Machine-learning estimates, not calculations

* cubic V3Sn(111)/cubic CaF2(111) junction: ML-estimated r2SCAN+rVV10 (remark: this method failed a lab check: work of separation) ideal work of separation 1.5 J/m²